F₆InNb (100) (Fm-3m), from the bulk band edges by ML-r²SCAN => ionization potential (IP) 7.21 eV
SrSn2O5 (P-1), (110) surface, from the bulk band edges by ML-HSE => ionization potential (IP) 7.23 eV
AgLuO₂ (11-20) (R-3m), from the bulk band edges by ML-HSE => ionization potential (IP) 5.35 eV
AcO₃Sc (10-10) (P6₃cm), from the bulk band edges by ML-HSE => ionization potential (IP) 5.28 eV
Ba₂SnSrTe₄ (111) (P2/m), from the bulk band edges by ML-HSE => ionization potential (IP) 4.46 eV
Cu₂PbTe₂ (10-11) (P-3m1), from the bulk band edges by ML-r²SCAN => ionization potential (IP) 4.37 eV
Ca₂O₅Sr₃ (111) (Cmmm), from the bulk band edges by ML-r²SCAN+rVV10 => ionization potential (IP) 3.91 eV
Si2P2O7 (C2/m), (110) surface, from the bulk band edges by ML-r²SCAN => ionization potential (IP) 7.10 eV
Tm(OH)2Cl (P21/m), (100) surface, from the bulk band edges by ML-r²SCAN+rVV10 (remark: 4f levels left out) => ionization potential (IP) 7.55 eV
MgGeN2 (Pna21), (010) surface, from the bulk band edges by ML-r²SCAN => ionization potential (IP) 5.86 eV
As₂Ca₉S₆ (2-1-11) (P-31m), from the bulk band edges by ML-HSE => ionization potential (IP) 3.67 eV
magnesium germanide (111) (Fm-3m), from the bulk band edges by ML-HSE => ionization potential (IP) 3.28 eV